Estimated by a model fitted to DFT

α-Al2O3 in R-3c, I on O's site next to interstitial Cu | ML-estimated HSE06 | binding energy (> 0 is attractive) for Fermi energy at mid-gap 0.13 eV
C in Fd-3m, As on C's site next to interstitial Ni | ML-predicted HSE06 | binding energy (> 0 is attractive) for (As_C–Niᵢ)⁻ from As_C⁰ + Niᵢ⁻ 2.64 eV
zinc-blende SiGe in F-43m, Sb on Si's site next to interstitial F, an ordered alloy | ML-predicted HSE06 | binding energy (> 0 is attractive) for (Sb_Si–Fᵢ)⁰ from Sb_Si⁺ + Fᵢ⁻ 0.41 eV
diamond-cubic Ge in Fd-3m, B on Ge's site next to interstitial Na | ML-predicted HSE06 | binding energy (> 0 is attractive) for neutral pair from neutral constituents 1.01 eV
alpha-quartz germanium dioxide in P3₁21, defect pair of a phosphorus-for-germanium substitution and a titanium-for-germanium substitution | estimated HSE06 | binding energy (> 0 is attractive) for (P_Ge–Ti_Ge)⁺ from P_Ge⁺ + Ti_Ge⁰ 0.27 eV
α-quartz silica, defect pair of a gallium-for-silicon substitution and a lutetium-for-silicon substitution | ML-estimated HSE06 | binding energy (> 0 is attractive) for (Ga_Si–Lu_Si)⁺ from Ga_Si⁰ + Lu_Si⁺ 1.13 eV
4H-silicon carbide, defect pair of a boron-for-carbon substitution and interstitial potassium | estimated HSE06 | binding energy (> 0 is attractive) for (B_C–Kᵢ)⁺ from B_C⁰ + Kᵢ⁺ 0.49 eV
HZO in Pc, defect pair of an iron-for-hafnium substitution and a silicon-for-hafnium substitution, ordered alloy | ML-HSE06 | binding energy (> 0 is attractive) for Fermi energy at mid-gap 0.26 eV
cubic indium oxide, defect pair of a molybdenum-for-indium substitution and interstitial lithium | estimated HSE06 | binding energy (> 0 is attractive) for (Mo_In–Liᵢ)²⁺ from Mo_In⁺ + Liᵢ⁺ -0.32 eV
ceria (CeO₂) in Fm3̄m, defect pair of a rhenium-for-cerium substitution and a selenium-for-oxygen substitution | estimated HSE06 | binding energy (> 0 is attractive) for (Re_Ce–Se_O)⁵⁺ from Re_Ce³⁺ + Se_O²⁺ -0.05 eV
alpha-tin monoxide, defect pair of a nitrogen-for-oxygen substitution and interstitial nitrogen | ML-HSE06 | binding energy (> 0 is attractive) for neutral pair from neutral constituents 1.66 eV
zincblende indium phosphide in F4̄3m, defect pair of a calcium-for-indium substitution and a magnesium-for-indium substitution | ML-HSE06 | binding energy (> 0 is attractive) for (Ca_In–Mg_In)⁻ from Ca_In⁻ + Mg_In⁻ + h⁺ -0.01 eV
w-aluminum nitride, defect pair of a silver-for-aluminum substitution and the aluminum vacancy | estimated HSE06 | binding energy (> 0 is attractive) for (Ag_Al–V_Al)⁰ from Ag_Al⁰ + V_Al⁰ 1.41 eV
wurtzite GaN in P63mc, Na on Ga's site next to Si on Ga's site | ML-predicted HSE06 | binding energy (> 0 is attractive) for (Na_Ga–Si_Ga)⁻ from Na_Ga²⁻ + Si_Ga⁺ 1.12 eV
ferroelectric orthorhombic hafnium oxide, defect pair of a strontium-for-hafnium substitution and interstitial lithium | ML-estimated HSE06 | binding energy (> 0 is attractive) for Fermi energy at mid-gap 0.57 eV
hexagonal lanthanum oxide, defect pair of a cadmium-for-lanthanum substitution and a tantalum-for-lanthanum substitution | surrogate HSE06 | binding energy (> 0 is attractive) for (Cd_La–Ta_La)³⁻ from Cd_La⁻ + Ta_La²⁻ 0.39 eV
C-type scandium oxide, defect pair of a germanium-for-scandium substitution and the oxygen vacancy | surrogate HSE06 | binding energy (> 0 is attractive) for (Ge_Sc–V_O)³⁻ from Ge_Sc³⁻ + V_O⁰ 2.02 eV
magnesium oxide in Fm3̄m, defect pair of a lutetium-for-magnesium substitution and interstitial lithium | estimated HSE06 | binding energy (> 0 is attractive) for neutral pair from neutral constituents 0.55 eV
HfSiO4 in I41/amd, As on O's site next to Si on Hf's site | ML-HSE06 | binding energy (> 0 is attractive) for (As_O–Si_Hf)⁰ from As_O⁰ + Si_Hf⁰ 1.97 eV
zincblende gallium arsenide, defect pair of an yttrium-for-gallium substitution and a zirconium-for-gallium substitution | ML-predicted HSE06 | binding energy (> 0 is attractive) for Fermi energy at the conduction band edge 0.02 eV
diamond cubic silicon in Fd3̄m, defect pair of substitutional cadmium and interstitial lithium | surrogate HSE06 | binding energy (> 0 is attractive) for Fermi energy at the conduction band edge 1.15 eV
wurtzite BeO in P63mc, Ca on Be's site next to Cl on O's site | ML-HSE06 | binding energy (> 0 is attractive) for (Ca_Be–Cl_O)²⁺ from Ca_Be⁺ + Cl_O⁺ 0.48 eV
rutile tin dioxide, defect pair of an arsenic-for-oxygen substitution and a copper-for-tin substitution | ML-predicted HSE06 | binding energy (> 0 is attractive) for neutral pair from neutral constituents 4.8 eV
ZrSiO4 in I41/amd, Ca on Si's site next to In on Zr's site | ML-estimated HSE06 | binding energy (> 0 is attractive) for Fermi energy at the valence band edge 0.43 eV
wurtzite ZnO in P63mc, Ca on Zn's site next to Ga on Zn's site | ML-estimated HSE06 | binding energy (> 0 is attractive) for Fermi energy at mid-gap 0.05 eV
molybdenite (molybdenum disulfide) in P6₃/mmc, defect pair of an iron-for-molybdenum substitution and the molybdenum vacancy | surrogate HSE06 | binding energy (> 0 is attractive) for (Fe_Mo–V_Mo)⁻ from Fe_Mo⁰ + V_Mo⁻ 0.09 eV
sphalerite zinc telluride, defect pair of a phosphorus-for-tellurium substitution and interstitial lithium | ML-estimated HSE06 | binding energy (> 0 is attractive) for Fermi energy at the conduction band edge 0.52 eV
cubic yttrium oxide, defect pair of a gallium-for-yttrium substitution and an indium-for-yttrium substitution | ML-HSE06 | binding energy (> 0 is attractive) for Fermi energy at the conduction band edge -0.47 eV
α-calcium fluoride, defect pair of an oxygen-for-fluorine substitution and interstitial chlorine | ML-estimated HSE06 | binding energy (> 0 is attractive) for neutral pair from neutral constituents 1.14 eV
2H-WS2 in P63/mmc, interstitial W next to interstitial W | ML-HSE06 | binding energy (> 0 is attractive) for Fermi energy at the conduction band edge 2.11 eV
c-boron nitride, defect pair of a gallium-for-boron substitution and interstitial chlorine | ML-estimated HSE06 | binding energy (> 0 is attractive) for (Ga_B–Clᵢ)⁰ from Ga_B⁰ + Clᵢ⁰ 0.54 eV
rhombohedral LaAlO3 in R-3c, Sr on La's site next to interstitial Li | ML-estimated HSE06 | binding energy (> 0 is attractive) for (Sr_La–Liᵢ)⁺ from Sr_La⁰ + Liᵢ⁺ 0.11 eV